Predictions of a model fitted to DFT for known or invented materials (not first-principles results):

ML-r2SCAN+rVV10 gives amorphous As17Si47Te36 (remark: a learned potential made the glass) a formation energy of 0.07 eV/atom.
ML-DFT (r2SCAN) gives Mo60Fe33B7 glass (remark: a learned potential made the glass) a formation energy of 0.26 eV/atom.
ML-r2SCAN+rVV10 gives C48B26N26 glass (3.084 g/cc) (remark: a learned potential made the glass) a formation energy of 0.01 eV/atom.
ML-r2SCAN+rVV10 gives 68.4SiO2-17.8B2O3-13.8Al2O3 glass (mol%) (remark: a learned potential made the glass) a formation energy of -2.88 eV/atom.
ML-r2SCAN+rVV10 predicts that amorphous Sb56Ba44 oxide (remark: a learned potential made the glass) has a formation energy of -2.18 eV/atom.
ML-r2SCAN+rVV10 gives Ta89H11 glass (2.340 g/cc) (remark: a learned potential made the glass) a formation energy of 0.29 eV/atom.
ML-DFT (r2SCAN) predicts that Fe54Ga15B21Mo10 glass (remark: a learned potential made the glass) has a formation energy of 0.03 eV/atom.
ML-DFT (r2SCAN) gives amorphous Co52B18Si12Ir18 (remark: a learned potential made the glass) a formation energy of -0.08 eV/atom.
ML-r2SCAN+rVV10 predicts that As27Si16Se34S23 glass (remark: a learned potential made the glass) has a formation energy of -0.26 eV/atom.
ML-DFT (r2SCAN) predicts that amorphous Ni76Bi14B10 (remark: a learned potential made the glass) has a formation energy of 0.07 eV/atom.
ML-DFT (r2SCAN) predicts that W56La36Zr8 glass (remark: a learned potential made the glass) has a formation energy of 0.37 eV/atom.
ML-r2SCAN+rVV10 predicts that As33Si36Se31 glass (remark: a learned potential made the glass) has a formation energy of -0.11 eV/atom.
ML-r2SCAN+rVV10 predicts that 72.3ZnO-21.3SiO2-3.2In2O3-3.2Ga2O3 glass (mol%) (remark: a learned potential made the glass) has a formation energy of -1.98 eV/atom.
ML-r2SCAN+rVV10 gives Sb61S25Te14 glass (remark: a learned potential made the glass) a formation energy of -0.02 eV/atom.
ML-r2SCAN+rVV10 predicts that Ga32Al19Sb17Te32 glass (remark: a learned potential made the glass) has a formation energy of -0.21 eV/atom.
ML-r2SCAN+rVV10 predicts that amorphous P48Sn30Ir22 oxide (remark: a learned potential made the glass) has a formation energy of -2.02 eV/atom.
ML-r2SCAN+rVV10 gives amorphous Ga39Zn36Co25 oxide (remark: a learned potential made the glass) a formation energy of -1.81 eV/atom.
ML-r2SCAN+rVV10 predicts that Si0.43B0.32Zr0.17La0.08O0.72N0.72 glass (remark: a learned potential made the glass) has a formation energy of -2.06 eV/atom.
ML-r2SCAN+rVV10 gives amorphous Al63Nb22Hf15 oxide (remark: a learned potential made the glass) a formation energy of -3.21 eV/atom.
ML-r2SCAN+rVV10 predicts that W0.55Y0.26La0.19O1.114N0.807 glass (remark: a learned potential made the glass) has a formation energy of -2.26 eV/atom.
ML-r2SCAN+rVV10 gives N36H18W23C23 glass (2.621 g/cc) (remark: a learned potential made the glass) a formation energy of -0.16 eV/atom.
ML-r2SCAN+rVV10 gives Ge49Te23Se28 glass (remark: a learned potential made the glass) a formation energy of -0.03 eV/atom.
ML-r2SCAN+rVV10 predicts that amorphous Ta58Cu30Ge12 oxide (remark: a learned potential made the glass) has a formation energy of -2.54 eV/atom.
ML-r2SCAN+rVV10 predicts that 62.7La2O3-30.5SnO2-6.8In2O3 glass (mol%) (remark: a learned potential made the glass) has a formation energy of -3.19 eV/atom.